| crystal | symmetry | theory | average sound speed v_avg [km s⁻¹] |
|---|---|---|---|
| Zn2IrRh3Al3 | Amm2, orthorhombic | ML-DFT (r2SCAN) | 3.40 |
| Y2Pt2Mg | Cmmm | ML-DFT (r2SCAN) | 2.16 |
| AuIrS2 | R-3m, rhombohedral | ML-r2SCAN+rVV10 | 2.29 |
| UCa2 | P6_3/mmc, hexagonal | ML-DFT (r2SCAN) | 2.13 |
| Mg(BH4)2 | P4_2/m, tetragonal | ML-DFT (r2SCAN) | 3.41 |
| Mg2InSnN | P4/mmm | ML-DFT (r2SCAN) | 2.85 |
| La3Si23 | Pm-3n | ML-DFT (r2SCAN) | 4.34 |
| BaMnTa2O8 | P-3, trigonal | ML-r2SCAN+U | 2.77 |
| BaLuMg2Ag3 | P4/mbm, tetragonal | ML-DFT (r2SCAN) | 1.81 |
| PtCu2 | P-3m1, trigonal | ML-DFT (r2SCAN) | 2.51 |
| Hf6AlSi | P-6m2 | ML-DFT (r2SCAN) | 2.15 |
| RuAg3 | P4/nmm, tetragonal | ML-DFT (r2SCAN) | 2.27 |
| CuSnTeO6 | C2/c, monoclinic | ML-DFT (r2SCAN) | 3.04 |
| CaNi2In | Pmma, orthorhombic | ML-DFT (r2SCAN) | 2.74 |
| In3Co14Ni7Ir21Rh | P3m1 | ML-DFT (r2SCAN) | 3.04 |
| Lu5Ir2O12 | C2/m | ML-DFT (r2SCAN) | 3.06 |